{"compound": "interface between a-Ta0.6B0.4O2.1 and GaN", "method": "ML-r²SCAN with hybrid band edges", "remark": "a learned potential made the glass; this method failed a lab check", "conduction band offset (barrier for electrons) [eV]": 1.6}